Sr migration by the vacancy mechanism in Sr5NbP5 [Pbcm] (charge: 2, path: the easiest) was studied in ML-HSE06 on a learned potential's paths, where its diffusion energy barrier equals 0.9 eV.
the (100) SiRh2Al3 surface [Cmcm, #63] was studied in an ML model of the study of adsorption in HSE06+D4 (starting from r2SCAN's structures), where its adsorption energy ΔE_H calculated with HSE06+D4 equals -0.4 eV.
Ca4La3V6Sn12Pt [Pnma] was studied in ML-r2SCAN, where its Drude plasma energy ħΩ_p equals 1.4 eV.
Within ML-r2SCAN, Au2PdTe4 [Fd-3m] is found to have an estimated band gap Eg of 0.0 eV.
Within ML-r2SCAN+rVV10, two-layer ScTe2 (remark: this method failed a lab check) is found to have an ideal work of separation of 0.35 J/m^2.
Within ML-r2SCAN, Hf3Ag4 [R-3, #148] is found to have an elastic shear modulus of 38 GPa.
Within ML-r2SCAN+D3, amorphous Sb15Ge19As66 (remark: a learned potential made the glass) is found to have an estimated energy gap excluding band tails of 1.3 eV.
Within ML-r2SCAN, amorphous Si85Nb9Al6 oxide (remark: a learned potential made the glass) is found to have an εs of 4.4.
Within ML-r2SCAN+rVV10, Ge34As7Se59 glass (at.%) (remark: a learned potential made the glass) is found to have a gravimetric density of 4.4 g/cm³.
Ra2EuCrO6 [Fm-3m, #225] was studied in ML-HSE06, where its estimated band gap Eg equals 0.9 eV.
Within ML-r2SCAN, Na5ThSb3RhAu [F-43m, #216] is found to have an effective mass of holes of 0.6 m_e.
Within ML-r2SCAN, Al3NbC4 [R-3m, #166] is found to have a r2SCAN plasma frequency of 4.1 eV.
Within ML-HSE06, the point defect V_P in Ag6MoP3Se11 [P21, #4] (remark: further charges may be stable) is found to have a (0/-1) level relative to the valence band maximum of 0.9 eV.
Ga(010) on a LaScO3(001) substrate was studied in ML-r2SCAN+rVV10 with HSE06 band edges, where its electron injection barrier equals 2.2 eV.
Within ML-r2SCAN+rVV10, 1L-WS2 in contact with Sb(01-12) is found to have a work per unit area to rigidly separate the interface of 0.3 J/m^2.
Within ML-r2SCAN with HSE06 band edges, a film of ZrRu2 on BeTe(110) (remark: this method failed a lab check) is found to have an electron injection barrier of 1.5 eV.